Estimated by a model fitted to DFT

| Formula | Theory | Remark | Result |
|---|---|---|---|
| Cu15Si4(100) on top of PbF4(001) | ML-estimated r2SCAN+rVV10 | this method failed a lab check: work of separation | interface separation energy 3.35 J m⁻² |
| Be(0001)/TaB(111) (CrB type) | ML-estimated r2SCAN+rVV10 | this method has passed no lab check, and failed one on pairs that react | work of interfacial separation per unit area 3.66 J m⁻² |
| R-3m Bi2Te2Se(0001) on Fm-3m CeO2(111) | ML-estimated r2SCAN+rVV10 | - | interface separation energy 0.32 J m⁻² |
| LiZnN(110) on top of MgBr2(0001) | ML-estimated r2SCAN+rVV10 | - | interface separation energy 0.3 J m⁻² |